Estimates, from a fitted model

compound | ML-estimated heat conductivity [W/(m K)]
Ir₄Ni₉Cu₂Sr₆S₂₃ | 1.19
mercury(II) phosphide | 2.88
LaCa₄As₃O₁₀ (Cm) | 1.67
NiAs3 | 16.2
AgEuGe | 1.59
Dy₂O₂.₉₈Se₀.₀₂ | 7.4
Si₂.₉₅Ge₀.₀₅Li₃.₇₁O₀.₂₂ | 2.27
Sn₂FeZr₂LiS₈ | 0.95
GdKSe₂O₈ | 2.27
In₂Na₂As₃ | 1.59
CuSiSnO₄ | 2.25
Na₂SiO₅ | 2.27
PtMgO₃ (Pnma) | 11.5
SmLiCl₄ | 1.09
BiRbTe₂ | 0.68
SnBeAs₂ | 11.1
Eu₀.₈Ca₀.₂O | 2.41
La₂In₆Hg₃Er₆S₂₄ | 0.89
La0.01Ba1.99P2O7 | 2.02
SrCs₄I₆ | 0.56
TiAlS₃ | 2.02
H₉IrC₄Cl₃ (P2₁/m) | 1.90
NiSbTe | 24.5
PrNaO₂ (Fm3̄m) | 3.01
Co₂O | 18.6
Ti₀.₉₂Ge₀.₀₈O₂ | 4.55
SrH₂O₂ | 8.1
Sn₃GeZn₈ (Fm3̄m) | 29.6
BiCuMg | 25.9
Fe₂S₅C | 3.70
Li₃.₇₁Al₂.₉₄In₀.₀₆O₀.₂₂ | 25.5
SnCu₈S₆ | 0.96